sodium niobium oxide NaNbO2 (space group P6_3/mmc, #194), (10-10) facet, from the bulk band edges | ML-r2SCAN | E_vac − E_VBM 3.14 eV
cesium platinum chloride Cs2PtCl4 (space group P4/mmm, #123), (101) facet, from the bulk band edges | ML-HSE06 | E_vac − E_VBM 6.22 eV
chromium titanium oxide Cr2Ti2O7 (space group P2_1/c, #14), (001) facet, from the bulk band edges | ML-HSE06 | E_vac − E_VBM 7.07 eV
CsO8S2Sc (space group P-3m1, #164), (0001) facet, from the bulk band edges | ML-r2SCAN | E_vac − E_VBM 5.91 eV
bismuth scandium sulfide BiSc3S6 (space group Pnma, #62), (001) facet, from the bulk band edges | ML-HSE06 | E_vac − E_VBM 6.19 eV
As2BaH2Ni3O10 (space group R-3m, #166), (10-11) facet, from the bulk band edges | ML-HSE06 | E_vac − E_VBM 6.23 eV
zinc sulfide ZnS (space group F-43m, #216), (100) facet, from the bulk band edges | ML-r²SCAN+rVV10 | E_vac − E_VBM 5.81 eV
BIrO3 (space group Pnnm, #58), (301) facet, from the bulk band edges | ML-HSE06 | E_vac − E_VBM 6.85 eV
As3Be2Ge2P (space group C2, #5), (001) facet, from the bulk band edges | ML-HSE06 | E_vac − E_VBM 4.99 eV
magnesium zinc sulfide Mg4ZnS5 (space group P2_1, #4), (102) facet, from the bulk band edges | ML-HSE06 | E_vac − E_VBM 7.15 eV
TbYO3 (space group P63/mmc), (10-11) surface, from the bulk band edges | ML-HSE06 (remark: 4f levels left out) | E_vac − E_VBM 5.29 eV
strontium hafnium oxide Sr2Hf3O8 (space group C2/m, #12), (31-1) facet, from the bulk band edges | ML-HSE06 | E_vac − E_VBM 7.32 eV
GdBi3O6 (space group Pnna), (210) surface, from the bulk band edges | ML-r2SCAN | E_vac − E_VBM 5.32 eV
B2F8Ra (space group C2/m, #12), (100) facet, from the bulk band edges | ML-HSE06 | E_vac − E_VBM 11.22 eV
C7H11NOS (space group P-1, #2), (001) facet, from the bulk band edges | ML-r2SCAN | E_vac − E_VBM 5.24 eV
strontium tin arsenide Sr5Sn2As6 (space group Pbam, #55), (010) facet, from the bulk band edges | ML-r²SCAN+rVV10 | E_vac − E_VBM 2.26 eV